Machine-learning estimates, not calculations

## monoclinic ordered Hf0.5Zr0.5O2 in Pc, #7, La–Ga defect pair (LaZr–GaHf), compositionally ordered alloy
estimated hybrid DFT (HSE06) results
association energy (> 0 is attractive) for Fermi level at the host's own trapped hole's level: 1.08 eV

## 4H-silicon carbide, Na–B defect pair (NaC–BSi)
estimated hybrid DFT (HSE06) results
remark: shallow levels aren't counted
charge-state transition level (2-/3-) referenced to the VBM: 2.85 eV

## rutile TiO2 in P42/mnm, Ag on Ti's site next to As on Ti's site
ML-hybrid DFT (HSE06) results
association energy (> 0 is attractive) for Fermi level at the host's own trapped hole's level: 0.23 eV

## monoclinic IGZO in P2/m, #10, W–Mn defect pair (WIn–MnZn), compositionally ordered alloy
ML-predicted hybrid DFT (HSE06) results
remark: shallow levels aren't counted
charge-state transition level (3+/2+) under the CBM: 1.07 eV

## rhombohedral perovskite LAO, Sr–B defect pair (SrLa–BLa)
surrogate hybrid DFT (HSE06) results
remark: shallow levels aren't counted
charge-state transition level (-/3-) referenced to the VBM: 4.64 eV

## B1 magnesium oxide, Cd–C defect pair (CdMg–CO)
ML-hybrid DFT (HSE06) results
remark: shallow levels aren't counted
charge-state transition level (4+/2+) referenced to the VBM: 1.58 eV

## 2H-tungsten diselenide, Na–vacancy defect pair (Na_i–V_W)
ML-predicted hybrid DFT (HSE06) results
remark: shallow levels aren't counted
charge-state transition level (+/0) referenced to the VBM: 0.06 eV

## β-silicon nitride, H–S defect pair (H_i–S_N)
ML-hybrid DFT (HSE06) results
association energy (> 0 is attractive) for Fermi energy at the conduction band edge: -0.27 eV

## α-Al2O3 in R-3c, Nb on Al's site next to W on Al's site
ML-predicted hybrid DFT (HSE06) results
remark: shallow levels aren't counted
acceptor ionization energy (0/-): 6.27 eV

## monoclinic hafnia in P2_1/c, #14, Co–vacancy defect pair (Co_i–V_Hf)
ML-hybrid DFT (HSE06) results
association energy (> 0 is attractive) for Fermi energy at mid-gap: 4.14 eV

## monoclinic zirconium dioxide, interstitial Co diffusion, q = 0
surrogate DFT (r2SCAN) results
migration barrier: 2.07 eV

## zircon-type hafnium silicate, W–Ag defect pair (WSi–AgHf)
surrogate hybrid DFT (HSE06) results
association energy (> 0 is attractive) for (Ag_Hf–W_Si)•• from Ag_Hf× + W_Si••: 0.39 eV

## sinoite (disilicon dinitride oxide), Lu–C defect pair (LuSi–CN)
ML-hybrid DFT (HSE06) results
remark: shallow levels aren't counted
charge-state transition level (+/0) referenced to the VBM: 0.8 eV

## α-quartz GeO2 in P3121, Be on Ge's site next to Te on O's site
ML-predicted hybrid DFT (HSE06) results
remark: shallow levels aren't counted
acceptor ionization energy (0/-): 3.67 eV

## bixbyite indium(III) oxide, K–Ga defect pair (K_i–Ga_In)
ML-estimated hybrid DFT (HSE06) results
association energy (> 0 is attractive) for (Ga_In–K_i)• from Ga_In× + K_i•: 0.26 eV

## monoclinic gallium(III) oxide, W–In defect pair (WGa–InGa)
estimated hybrid DFT (HSE06) results
association energy (> 0 is attractive) for Fermi energy at the conduction band edge: -0.01 eV

## garnet YAG, interstitial Be diffusion, q = +2
ML-estimated DFT (r2SCAN) results
migration barrier: 0.86 eV

## germanium-I, Zn–Al defect pair (ZnGe–AlGe)
ML-estimated hybrid DFT (HSE06) results
remark: shallow levels aren't counted
charge-state transition level (2-/3-) referenced to the VBM: 0.52 eV

## 2H-tungsten disulfide, F–vacancy defect pair (F_i–V_S)
ML-hybrid DFT (HSE06) results
association energy (> 0 is attractive) for Fermi energy at the valence band edge: 0.78 eV

## cubic carbon in Fd-3m, #227, H-vacancy complex (VC–HC)
ML-estimated hybrid DFT (HSE06) results
remark: shallow levels aren't counted
charge-state transition level (2+/+) referenced to the VBM: 0.08 eV

## alpha-quartz SiO2 in P3221, Ge on Si's site next to P on Si's site
estimated hybrid DFT (HSE06) results
remark: shallow levels aren't counted
charge-state transition level (+/-) referenced to the VBM: 5.52 eV

## zinc-blende boron arsenide, F–Be defect pair (FAs–BeB)
ML-predicted hybrid DFT (HSE06) results
association energy (> 0 is attractive) for Fermi energy at the valence band edge: 2.17 eV

## wurtzite gallium nitride in P6_3mc, #186, Ga–vacancy defect pair (Ga_i–V_N)
estimated hybrid DFT (HSE06) results
remark: shallow levels aren't counted
charge-state transition level (4+/3+) referenced to the VBM: 0.87 eV

## zinc-blende ZnSe, vacancy-assisted diffusion of substitutional Te on Se sites, q = +2
ML-DFT (r2SCAN) results
migration barrier: 1.89 eV